HfSe4Te (P2/m, No. 10) / ML-r2SCAN+rVV10 shifted to the HSE06 gap / predicted offset of the absorption onset above the band gap 0.169 eV
BiF6InMn (C2, No. 5) / ML-r2SCAN+U shifted to the HSE06 gap / predicted offset of the absorption onset above the band gap 0.163 eV
NF4PO2N2F4 (P21/c) / ML-r2SCAN+rVV10 shifted to the HSE06 gap / predicted offset of the absorption onset above the band gap 0.018 eV
C4H4SnN6S4 (P4/nmm) / ML-r2SCAN+rVV10 shifted to the HSE06 gap / predicted offset of the absorption onset above the band gap 0.149 eV
Ge7F5Br2NO (P212121) / ML-r2SCAN+rVV10 shifted to the HSE06 gap / predicted offset of the absorption onset above the band gap 0.126 eV
F2OTe (Pnna, No. 52) / ML-r2SCAN+U+rVV10 shifted to the HSE06 gap / predicted offset of the absorption onset above the band gap 0.174 eV
barium nonahydridorhenate (P63/mmc, No. 194) / ML-r2SCAN shifted to the HSE06 gap / predicted offset of the absorption onset above the band gap 0.468 eV
C4H6N6O5 (P21, No. 4) / ML-r2SCAN+rVV10 shifted to the HSE06 gap / predicted offset of the absorption onset above the band gap 0.040 eV
BaF11Y3 (Pmma, No. 51) / ML-r2SCAN shifted to the HSE06 gap / predicted offset of the absorption onset above the band gap 0.357 eV
C12H22N2O2S2 (P-1, No. 2) / ML-r2SCAN+rVV10 shifted to the HSE06 gap / predicted offset of the absorption onset above the band gap 0.087 eV
AgAl2LiS4 (I-4, No. 82) / ML-r2SCAN shifted to the HSE06 gap / predicted offset of the absorption onset above the band gap 0.213 eV
langasite-type BNGS / ML-r2SCAN+U shifted to the HSE06 gap / predicted offset of the absorption onset above the band gap 0.128 eV